ML estimates for materials that may not exist:

PtTiBr6 [C2/c] | ML-r2SCAN+rVV10 | estimated E_g (with SOC) 1.26 eV
YPdF7 [P21/c] | ML-r2SCAN meta-GGA | conduction-band density-of-states effective mass 11.1 m0
Na2USeO7 [Ama2] | ML-r2SCAN meta-GGA | splitting of the top two valence bands 0.013 eV
PtAuMg2 [P21/m] | ML-r2SCAN meta-GGA | lowest plasmon excitation energy 12.1 eV